Estimates for ideal, clean interfaces

compound & functional & remark & work of separation [J/m²] \\
\hline
cubic Rb₂Se (110)/tetragonal SmSF (001) & surrogate r²SCAN+rVV10 & - & 0.4 \\
orthorhombic Cr₃C₂ (001)/orthorhombic RbO (001) & surrogate r²SCAN+rVV10 & this method failed a lab check: work of separation & 0.5 \\
hexagonal Ti (10-11)/cubic FeCo (110) & surrogate r²SCAN+rVV10 & - & 5 \\
Pt (111) on KBr (110) & surrogate r²SCAN+rVV10 & this method failed a lab check: a work of adhesion's change between two substrates & 0.6 \\
cubic TaN (100)/tetragonal Ni₂B (110) & surrogate r²SCAN+rVV10 & - & 3.1 \\
monoclinic Ta₂Te₃ (20-1)/tetragonal PdHg (101) & surrogate r²SCAN+rVV10 & - & 0.8 \\
cubic SrMg (110)/TiO₂ (110) (P4₂/mnm) & surrogate r²SCAN+rVV10 & this method failed a lab check: work of separation & 2 \\
cubic Pt (100)/trigonal La₂O₃ (0001) & surrogate r²SCAN+rVV10 & this method failed a lab check: work of separation & 1.5 \\
I4/mmm WSi2(001) on Pbca HfO2(010) & surrogate r²SCAN+rVV10 & this method failed a lab check: work of separation & 2.1 \\
Pm-3m TbZn(110) on P-4m2 InGaAs2(100) [zincblende (110)] & surrogate r²SCAN+rVV10 & this method failed a lab check: work of separation & 1.8 \\
Fd-3m NdMg2(111) on Pmmn CuTe(001) & surrogate r²SCAN+rVV10 & - & 1.7 \\
rhombohedral Bi (0001)/hexagonal TaB₂ (10-11) & surrogate r²SCAN+rVV10 & - & 0.9 \\
cubic ThN (100)/tetragonal AgTaF₆ (001) & surrogate r²SCAN+rVV10 & this method failed a lab check: work of separation & 1.8 \\
tetragonal NbPd₃ (101)/orthorhombic BaGeO₃ (001) & surrogate r²SCAN+rVV10 & this method failed a lab check: work of separation & 1.9 \\
rhombohedral RbErO₂ (0001)/tetragonal AlInAs₂ (112) [zincblende (110)] & surrogate r²SCAN+rVV10 & - & 0.3 \\
tetragonal InGaSb₂ (001) [zincblende (100)]/trigonal HfSe₂ (0001) & surrogate r²SCAN+rVV10 & - & 0.3 \\